Machine-learning estimates, not calculations

formula  theory  remark  work of separation [J m-2]
film of tetragonal TiGa<sub>3</sub>(001) on tetragonal Dy<sub>2</sub>O<sub>2</sub>Te(103)  ML-estimated r2SCAN+rVV10  this method failed a lab check: work of separation  1.3
film of monoclinic Y<sub>2</sub>Si<sub>2</sub>O<sub>7</sub>(010) on rhombohedral CuRhO<sub>2</sub>(10-14)  ML-estimated r2SCAN+rVV10  -  1.05
film of wurtzite-stannite Cu<sub>2</sub>CdSiSe<sub>4</sub>(110) on triclinic HfZrO<sub>4</sub>(101) [baddeleyite (-101)]  ML-estimated r2SCAN+rVV10  -  0.56
film of monoclinic Pt<sub>3</sub>Si(10-1) on hexagonal Zr<sub>5</sub>Si<sub>3</sub>(10-10)  ML-estimated r2SCAN+rVV10  -  4.9
R-3m As(0001) on P-3m1 SnSe2(0001)  ML-estimated r2SCAN+rVV10  this method failed a lab check: work of separation  0.39
film of 3C-Ag(110) on orthorhombic Ba<sub>3</sub>P<sub>4</sub>(110)  ML-estimated r2SCAN+rVV10  this method failed a lab check: work of separation  1.05
film of cubic Yb(111) on cubic SrTiO<sub>3</sub>(100)  ML-estimated r2SCAN+rVV10  this method failed a lab check: work of separation  1.98
La(111)/Sr-terminated orthorhombic perovskite-type SrZrO<sub>3</sub>(101)  ML-estimated r2SCAN+rVV10  this method failed a lab check: a work of adhesion's change between two substrates  1.29
film of bct In(101) on matlockite-type PbBrF(001)  ML-estimated r2SCAN+rVV10  this method failed a lab check: work of separation  0.25
film of α-Ti<sub>3</sub>SiC<sub>2</sub>(0001) on CaCu5-type ThIr<sub>5</sub>(10-10)  ML-estimated r2SCAN+rVV10  -  5.69
film of tetragonal Zr<sub>3</sub>GeO<sub>8</sub>(101) on γ-Ca<sub>2</sub>GeO<sub>4</sub>(010)  ML-estimated r2SCAN+rVV10  -  2.17
I-42d ZnSnP2(110) on I-42d CuInSe2(110)  ML-estimated r2SCAN+rVV10  -  1.45
Fm-3m ErSb(100) on Pa-3 PtAs2(100)  ML-estimated r2SCAN+rVV10  this method failed a lab check: work of separation  1.4
film of cubic RuGe(110) on cubic AlAs(110)  ML-estimated r2SCAN+rVV10  -  1.72
film of tetragonal Pb<sub>2</sub>ZrTiO<sub>6</sub>(110) [perovskite (100)] on cubic Cu<sub>3</sub>NbSe<sub>4</sub>(100)  ML-estimated r2SCAN+rVV10  -  0.94
film of NiAs-type RhTe(10-10) on rhombohedral Bi(01-12)  ML-estimated r2SCAN+rVV10  -  0.41